A fitted model's guesses for materials that may not exist (not simulated directly)

We ran ML-r2SCAN+SOC on Na₂CsPaF₈ (#119) and found that its r2SCAN gap with the coupling is 4.7 eV.